MnC3O4N5 (space group P21/c) by ML-r2SCAN shifted to the HSE06 gap => birefringence at a wavelength of 589 nm 0.42
AuInBaSe2S (space group #63) by ML-r2SCAN+rVV10 shifted to the HSE06 gap => birefringence at a wavelength of 589 nm 0.25
MoInSr2O6 (space group #14) by ML-r2SCAN+U shifted to the HSE06 gap => birefringence at a wavelength of 589 nm 0.127
Rh2InK3O6 (space group #12) by ML-r2SCAN shifted to the HSE06 gap => birefringence at a wavelength of 589 nm 0.28
PAuON (space group P21) by ML-r2SCAN shifted to the HSE06 gap + spin-orbit coupling => birefringence at a wavelength of 589 nm 0.45
Sc6Sr5O14 (space group #36) by ML-r2SCAN shifted to the HSE06 gap => birefringence at a wavelength of 589 nm 0.0250
CaPdVO5 (space group P-1) by ML-r2SCAN shifted to the HSE06 gap => birefringence at a wavelength of 589 nm 1.24
Rb2BaTe2O6 (space group #166) by ML-r2SCAN shifted to the HSE06 gap => birefringence at a wavelength of 589 nm 0.150
CaZr4N6 (space group C2/c) by ML-r2SCAN shifted to the HSE06 gap => birefringence at a wavelength of 589 nm 0.31
InBiS3 (space group #11) by ML-r2SCAN shifted to the HSE06 gap + spin-orbit coupling => birefringence at a wavelength of 589 nm 0.50
C18H20Li2O12 (space group P-1) by ML-r2SCAN+rVV10 shifted to the HSE06 gap => birefringence at a wavelength of 589 nm 0.58
BiB2O4F (space group #145) by ML-r2SCAN shifted to the HSE06 gap => birefringence at a wavelength of 589 nm 0.027
C11H15ClV2O2 (space group P21/m) by ML-r2SCAN+rVV10 shifted to the HSE06 gap => birefringence at a wavelength of 589 nm 0.128
YAuS2 (space group R-3m) by ML-r2SCAN+rVV10 shifted to the HSE06 gap => birefringence at a wavelength of 589 nm 0.34
Ti2Sc2GdCa3O12 (space group #1) by ML-r2SCAN+U => birefringence at a wavelength of 589 nm 0.244
InAsF8 (space group Pmc21) by ML-r2SCAN shifted to the HSE06 gap => birefringence at a wavelength of 589 nm 0.0163
Li3Sr2PaS6 (space group C2/m) by ML-r2SCAN+rVV10 shifted to the HSE06 gap => birefringence at a wavelength of 589 nm 0.047
AuPrSrS3 (space group #63) by ML-r2SCAN shifted to the HSE06 gap + spin-orbit coupling => birefringence at a wavelength of 589 nm 0.105
MnCdBaF6 (space group #102) by ML-r2SCAN+U shifted to the HSE06 gap => birefringence at a wavelength of 589 nm 0.0154
RhSrSeO6 (space group #4) by ML-r2SCAN shifted to the HSE06 gap => birefringence at a wavelength of 589 nm 0.77
Cs3ScAs2O8 (space group #164) by ML-r2SCAN shifted to the HSE06 gap => birefringence at a wavelength of 589 nm 0.0210
CsNa7Mn3PbF18 (space group P1) by ML-r2SCAN+U shifted to the HSE06 gap => birefringence at a wavelength of 589 nm 0.0135
Bi2CsCl7 (space group #65) by ML-r2SCAN shifted to the HSE06 gap + spin-orbit coupling => birefringence at a wavelength of 589 nm 0.34
C7H7CuBrNO2 (space group #14) by ML-r2SCAN+rVV10 shifted to the HSE06 gap => birefringence at a wavelength of 589 nm 0.55